Estimated by a model fitted to DFT

Task: estimate the estimated r2SCAN+rVV10 result for Ce(001)/quartz-type GeO2(0001) (remark: this method failed a lab check: a work of adhesion's change between two substrates).
Answer: ideal work of separation 1 J/m2

Task: estimate the estimated r2SCAN+rVV10 result for CuAu(101)/baddeleyite-type ZrO2(−111) (remark: this method failed a lab check: a work of adhesion's change between two substrates).
Answer: ideal work of separation 0.86 J/m2